Estimated by a model fitted to DFT

At the ML-predicted DFT-HSE06 level, the O interstitial neighboring W incorporated on the Si sublattice in 4H-carborundum shows an association energy (energy cost of separating the pair) for W(Si)^1+ + O(i)^0 → (W(Si)–O(i))^1+ of 0.8 eV.
At the surrogate DFT-HSE06 level, C on O's site next to Y on Ga's site in β-Ga2O3 [C2/m] shows an association energy (energy cost of separating the pair) for neutral pair from neutral constituents of -0.67 eV.
According to ML-DFT-HSE06, the Mn interstitial neighboring W incorporated on the Hf sublattice in ferroelectric orthorhombic hafnium(IV) oxide has an association energy (energy cost of separating the pair) for W(Hf)^4- + Mn(i)^1- → (W(Hf)–Mn(i))^5- of 0.63 eV.
According to ML-DFT-HSE06, Sn on a lattice site neighboring Fe on a lattice site in carbon (C) [No. 227] has an association energy (energy cost of separating the pair) for E_F at the VBM of 0.72 eV.
According to ML-estimated DFT-HSE06, F incorporated on the Ge sublattice neighboring Cu incorporated on the Ge sublattice in zinc-blende Si0.5Ge0.5 [No. 216] (ordered alloy structure) has an association energy (energy cost of separating the pair) for Cu(Ge)^1- + F(Ge)^2+ → (Cu(Ge)–F(Ge))^1+ of 1.72 eV.
At the estimated DFT-HSE06 level, the As self-interstitial neighboring Ca incorporated on the Ga sublattice in zinc-blende gallium monoarsenide shows an association energy (energy cost of separating the pair) for Ca(Ga)^1- + As(i)^1+ → (Ca(Ga)–As(i))^0 of 0.66 eV.
At the ML-estimated DFT-HSE06 level, an Al vacancy defect neighboring As incorporated on the N sublattice in wurtzite aluminium nitride shows an association energy (energy cost of separating the pair) for As(N)^1+ + Vac(Al)^1+ → (As(N)–Vac(Al))^2+ of 5.84 eV.
According to ML-estimated DFT-HSE06, a Si vacancy defect neighboring Na incorporated on the Si sublattice in beta-trisilicon tetranitride has an association energy (energy cost of separating the pair) for neutral pair from neutral constituents of 3.13 eV.